Learned estimates of DFT results for materials that may not exist (not calculations)

We ran ML-r2SCAN and HSE06 on Ca$_{2}$CdSe$_{2}$F$_{2}$ [Pm] and found that its electronic part of the polarisability (α$_{el}$) is 18.2 Å³ per formula unit.
We ran ML-hybrid DFT (HSE06) on LuSeBr [Pnma] and found that its electronic part of the polarisability (α$_{el}$) is 11.7 Å³ per formula unit.
When K$_{6}$PaTa$_{2}$Mo$_{3}$H$_{3}$O$_{21}$ [P$\bar{1}$] is calculated with ML-DFT (r2SCAN), the electronic part of the polarisability (α$_{el}$) is 50.8 Å³ per formula unit.
When Ag$_{2}$ZnSiO$_{4}$ [P$\bar{1}$] is calculated with ML-hybrid DFT (HSE06), the electronic part of the polarisability (α$_{el}$) is 12.0 Å³ per formula unit.